{"formula": "I1 Mo2 Nb1 Te5", "sg": "Pmmn", "xc": "ML-DFT (r2SCAN)", "average acoustic velocity [km s⁻¹]": 2.00}
{"formula": "La5 P4 S1", "sg": "I4/mmm", "xc": "ML-r²SCAN+rVV10", "reflectance at 650 nm [%]": 31.3}
{"formula": "P63mc GaN(10-10) on R-3m SrZrN2(10-14), coincidence cell 2", "xc": "ML-r²SCAN+rVV10", "smallest cross-interface atomic separation [angstrom]": 1.98}
{"formula": "Cr1 O6 Pb2 Sb1", "sg": "Cm", "xc": "ML-r²SCAN+U", "energy of the next same-spin conduction band above the lowest conduction band [eV]": 0.67}
{"formula": "MgMnNi4", "sg": "F-43m", "xc": "ML-DFT (r2SCAN)", "longitudinal speed of sound [km s⁻¹]": 5.97}
{"formula": "Al9 La5", "sg": "R-3m", "xc": "ML-DFT (r2SCAN)", "real part of the dielectric constant at a wavelength of 633 nm": -4.6}
{"formula": "Pt2 Si2 Tm1", "sg": "I4/mmm", "xc": "ML-DFT (r2SCAN)", "reflectance at 450 nm [%]": 41.3}
{"formula": "Ag6 Ge3 Hg3 Lu2 S9 Se6", "sg": "P1", "xc": "ML-DFT (r2SCAN)", "predicted SOC-corrected minimum direct gap [eV]": 0.84}